Learned estimates of DFT results for materials that may not exist (not calculations)

According to ML-r²SCAN shifted to the HSE06 gap with spin–orbit coupling, cubic OsTeZr in F$\bar{4}$3m has a refractive index in the long-wavelength limit of 3.98.

At the ML-r²SCAN+rVV10 shifted to the HSE06 gap level, monoclinic HgS$_{3}$Sn in P2$_{1}$/m shows a refractive index in the long-wavelength limit of 2.73.

At the ML-r²SCAN shifted to the HSE06 gap level, Ra2SeO5 in Cmcm shows a refractive index in the long-wavelength limit of 1.85.

At the ML-r²SCAN+rVV10 shifted to the HSE06 gap level, orthorhombic AlLiMg$_{6}$O$_{8}$ in Pbcm shows a refractive index in the long-wavelength limit of 1.68.

According to ML-r²SCAN shifted to the HSE06 gap, triclinic Bi$_{3}$Hg$_{2}$O$_{7}$Rb$_{9}$ in P$\bar{1}$ has a refractive index in the long-wavelength limit of 2.07.

At the ML-r²SCAN+rVV10 shifted to the HSE06 gap level, monoclinic Cu$_{2}$SnTe$_{2}$ in C2/c shows a refractive index in the long-wavelength limit of 4.85.

At the ML-r²SCAN shifted to the HSE06 gap level, monoclinic K$_{2}$NaO$_{6}$Pr$_{3}$ in Cm shows a refractive index in the long-wavelength limit of 1.85.

At the ML-r²SCAN+rVV10 shifted to the HSE06 gap level, monoclinic As$_{4}$ClFH$_{18}$O$_{6}$P$_{4}$ in C2/c shows a refractive index in the long-wavelength limit of 1.70.

According to ML-r²SCAN+rVV10 shifted to the HSE06 gap, rhombohedral Br$_{8}$CaMg$_{3}$ in R$\bar{3}$m has a refractive index in the long-wavelength limit of 1.82.

According to ML-r²SCAN shifted to the HSE06 gap with spin–orbit coupling, monoclinic ErGa$_{2}$ScSe$_{6}$ in P2$_{1}$/m has a refractive index in the long-wavelength limit of 2.63.

At the ML-r²SCAN shifted to the HSE06 gap level, monoclinic AuCsI$_{4}$O$_{12}$ in C2 shows a refractive index in the long-wavelength limit of 1.99.

According to ML-r²SCAN shifted to the HSE06 gap, cubic Ba$_{2}$EuNbO$_{6}$ in Fm$\bar{3}$m has a refractive index in the long-wavelength limit of 1.99.

According to ML-r²SCAN shifted to the HSE06 gap, triclinic C$_{7}$H$_{6}$CuIN$_{4}$ in P$\bar{1}$ has a refractive index in the long-wavelength limit of 1.89.

According to ML-r²SCAN+rVV10 shifted to the HSE06 gap, USiTe6 in C2/m has a refractive index in the long-wavelength limit of 3.59.

At the ML-r²SCAN+rVV10 shifted to the HSE06 gap level, hexagonal KS$_{4}$TlY$_{2}$ in P6$_{3}$mc shows a refractive index in the long-wavelength limit of 2.37.

At the ML-r²SCAN shifted to the HSE06 gap level, monoclinic F$_{6}$GaHgRb in P2$_{1}$/c shows a refractive index in the long-wavelength limit of 1.512.

According to ML-r²SCAN+rVV10 shifted to the HSE06 gap, ZnSb2O4 in P21/c has a refractive index in the long-wavelength limit of 2.07.

According to ML-r²SCAN shifted to the HSE06 gap, CsNb3O8 in P21/m has a refractive index in the long-wavelength limit of 2.01.

According to ML-r²SCAN shifted to the HSE06 gap, LaScTe3 in Pnma has a refractive index in the long-wavelength limit of 3.27.

At the ML-r²SCAN+rVV10 shifted to the HSE06 gap level, Rb2SnO2 in R-3m shows a refractive index in the long-wavelength limit of 1.97.

According to ML-r²SCAN+rVV10 shifted to the HSE06 gap, hexagonal CuGaI$_{4}$ in P622 has a refractive index in the long-wavelength limit of 2.18.

At the ML-r²SCAN shifted to the HSE06 gap with spin–orbit coupling level, rhombohedral CsPbSb in R3m shows a refractive index in the long-wavelength limit of 3.60.

At the ML-r²SCAN+rVV10 shifted to the HSE06 gap level, trigonal LaO$_{6}$Rb$_{3}$Sb$_{2}$ in P$\bar{3}$m1 shows a refractive index in the long-wavelength limit of 1.86.

According to ML-r²SCAN shifted to the HSE06 gap, LiMnP in P4/nmm has a refractive index in the long-wavelength limit of 3.05.

According to ML-r²SCAN+rVV10 shifted to the HSE06 gap, monoclinic As$_{4}$Au$_{3}$B$_{3}$In$_{8}$Se$_{18}$ in C2/c has a refractive index in the long-wavelength limit of 2.98.

At the ML-r²SCAN+U+rVV10 shifted to the HSE06 gap level, triclinic C$_{2}$H$_{18}$CoN$_{2}$O$_{12}$Se$_{2}$ in P$\bar{1}$ shows a refractive index in the long-wavelength limit of 1.63.

According to ML-r²SCAN+U shifted to the HSE06 gap, orthorhombic Cr$_{2}$O$_{9}$P$_{2}$Zn in Pnma has a refractive index in the long-wavelength limit of 1.79.

At the ML-r²SCAN+rVV10 shifted to the HSE06 gap level, orthorhombic BaMgTe$_{3}$Zn in Cmcm shows a refractive index in the long-wavelength limit of 2.70.

At the ML-r²SCAN shifted to the HSE06 gap level, orthorhombic tetrapotassium divanadate (K$_{4}$V$_{2}$O$_{7}$) in P2$_{1}$2$_{1}$2$_{1}$ shows a refractive index in the long-wavelength limit of 1.74.

At the ML-r²SCAN shifted to the HSE06 gap level, monoclinic Ag$_{2}$GaPtS$_{5}$Sc in C2/c shows a refractive index in the long-wavelength limit of 2.86.

According to ML-r²SCAN+rVV10 shifted to the HSE06 gap, tetragonal GdSiTe$_{4}$Tl in I4$_{1}$/amd has a refractive index in the long-wavelength limit of 3.11.

According to ML-r²SCAN shifted to the HSE06 gap, trigonal CdCrCs$_{4}$H$_{10}$Rb in P$\bar{3}$m1 has a refractive index in the long-wavelength limit of 1.73.